# Neural-network predictions for known or invented materials (not simulated directly)

* Mn6P4OS (Cm), (001) surface: ML-RPBE RPBE ΔE_ads(*O) 0.5 eV
* NiSb3 (nickel antimonide) (No. 204), (100) face: ML-RPBE RPBE ΔE_ads(*H) 0.1 eV
* NbPd2Cu (P4/mmm), (001) surface: ML-RPBE CH3 adsorption energy using the revised PBE functional of Hammer, Hansen and Nørskov 0.8 eV
* Zr3TeSe2 (P-62m), (0001) surface: ML-RPBE OH adsorption energy using the revised PBE functional of Hammer, Hansen and Nørskov -2.1 eV
* HgCu2Se2S (No. 44), (100) face: ML-RPBE RPBE ΔE_ads(*C) 3.8 eV
* Rb2Sb3As (No. 4), (100) face: ML-RPBE CO adsorption energy using the revised PBE functional of Hammer, Hansen and Nørskov 0.0 eV
* BaSb (P212121), (101) surface: an ML model of the study of adsorption in HSE06 (starting from r2SCAN's structures) HSE06 adsorption energy of O -0.4 eV
* Al2O4 (No. 12), (20-1) face: ML-DFT-r2SCAN DFT-r2SCAN adsorption energy of atomic fluorine 1.3 eV